Estimates for ideal, clean interfaces

| Compound | Functional | Remark | W_sep [J m⁻²] |
|---|---|---|---|
| HoMg(100) (Pm-3m) on a TiW(110) (Fd-3m) [bcc (110)] substrate | ML-estimated r2SCAN+rVV10 | - | 2.91 |
| Fm-3m VN(100) on P63/mmc Be(0001) | ML-estimated r2SCAN+rVV10 | - | 1.58 |
| niobium monoxide (100) (Pm-3m) on a strontium oxide (100) (Fm-3m) substrate | ML-estimated r2SCAN+rVV10 | this method failed a lab check: work of separation | 1.01 |
| Hf2Te(100) (C2/m) on an indium(101) (I4/mmm) substrate | ML-estimated r2SCAN+rVV10 | - | 1.45 |
| Immm Rb2PtS2(013) on P21/c TaON(11-1) | ML-estimated r2SCAN+rVV10 | - | 1.06 |
| Co2Al9(101) (P21/c) on an aluminum nitride (0001)A (P63mc) substrate | ML-estimated r2SCAN+rVV10 | this method failed a lab check: work of separation | 3.83 |
| Pm-3m TaIr3(111) on P-62m Pd2Si(0001) | ML-estimated r2SCAN+rVV10 | - | 4.01 |
| Sc3InN(111) (Pm-3m) on a sodium selenide (111) (Fm-3m) substrate | ML-estimated r2SCAN+rVV10 | this method failed a lab check: work of separation | 0.86 |
| strontium hydride bromide (001) (P4/nmm) on an AgLaOS(001) (P4/nmm) substrate | ML-estimated r2SCAN+rVV10 | - | 0.47 |
| cobalt(0001)/ditantalum silicide (101) | ML-estimated r2SCAN+rVV10 | this method has passed no lab check, and failed one on pairs that react | 4.16 |
| lead sesquioxide (10-1) (P21/c) on a zirconium oxysulfide (110) (P213) substrate | ML-estimated r2SCAN+rVV10 | - | 1.3 |
| distrontium silicide (001) (Pnma) on a TlAgTe(100) (Pnma) substrate | ML-estimated r2SCAN+rVV10 | - | 1.38 |
| SrPd5(10-10) (P6/mmm) on a chromium dioxide (101) (P42/mnm) substrate | ML-estimated r2SCAN+rVV10 | - | 2.23 |
| dihafnium sulfide (10-12) (P63/mmc) on a PtCoO2(01-12) (R-3m) substrate | ML-estimated r2SCAN+rVV10 | - | 4 |
| Cu3Au(111) (Pm-3m) on a beryllium oxide (0001)A (P63mc) substrate | ML-estimated r2SCAN+rVV10 | this method failed a lab check: work of separation | 1.86 |
| Fm-3m PaAs(100) on Pm-3m CuAu3(100) | ML-estimated r2SCAN+rVV10 | - | 2.3 |